Surrogate-model predictions for real and hypothetical materials.

1. AgAl5S8 (space group R-3m): ML-r2SCAN+rVV10 shifted to the HSE06 gap efficiency of an ideal solar cell 0.5 μm thick by direct absorption 6.0 %
2. Li5AlH2F6 (space group P4332): ML-r2SCAN shifted to the HSE06 gap efficiency of an ideal solar cell 0.5 μm thick by direct absorption 0.1 %
3. AgSnF6 (space group Cc): ML-r2SCAN shifted to the HSE06 gap efficiency of an ideal solar cell 0.5 μm thick by direct absorption 3.8 %
4. Na3Ce2LaS6 (space group C2/m): ML-r2SCAN shifted to the HSE06 gap efficiency of an ideal solar cell 0.5 μm thick by direct absorption 2.9 %
5. Y2Co(SO4)2(PoO3)2 (space group P-1): ML-r2SCAN+U shifted to the HSE06 gap efficiency of an ideal solar cell 0.5 μm thick by direct absorption 0.1 %
6. SrIn2NpF8 (space group Pmmm): ML-r2SCAN shifted to the HSE06 gap efficiency of an ideal solar cell 0.5 μm thick by direct absorption 13.0 %
7. Sr2CaSb2 (space group P21/c): ML-r2SCAN+rVV10 shifted to the HSE06 gap efficiency of an ideal solar cell 0.5 μm thick by direct absorption 19.4 %
8. NaMgH3 (space group P63/mmc): ML-r2SCAN shifted to the HSE06 gap efficiency of an ideal solar cell 0.5 μm thick by direct absorption 0.0 %
9. Tl5BrCl4 (space group R-3m): ML-r2SCAN+rVV10 shifted to the HSE06 gap efficiency of an ideal solar cell 0.5 μm thick by direct absorption 5.3 %
10. RbNaWS4 (space group P312): ML-r2SCAN shifted to the HSE06 gap + spin-orbit coupling efficiency of an ideal solar cell 0.5 μm thick by direct absorption 10.4 %
11. KNiBr3 (space group P63/mmc): ML-r2SCAN+U+rVV10 shifted to the HSE06 gap efficiency of an ideal solar cell 0.5 μm thick by direct absorption 0.6 %
12. SmTaON2 (space group Pnma): ML-r2SCAN shifted to the HSE06 gap + spin-orbit coupling efficiency of an ideal solar cell 0.5 μm thick by direct absorption 22.2 %